Learned estimates of DFT results for real and hypothetical materials (not simulated directly):

According to ML-HSE06 hybrid DFT, Ag₂Th₂N₂TeS (P4mm) has an estimated band gap of 1.59 eV. At the ML-HSE06 hybrid DFT level, Cs₄YTlTeI₁₀Br₂ (P2₁/c) shows an estimated band gap of 2.19 eV. According to ML-G0W0 with spin-orbit coupling, ordered Sb₂Te₁.₅S₁.₅ (Pmc2₁) has an estimated band gap of 0.73 eV. At the ML-HSE06 hybrid DFT level, Sr₂Cu₂MgO₂S₂ (I4/mmm) shows an estimated band gap of 2.59 eV.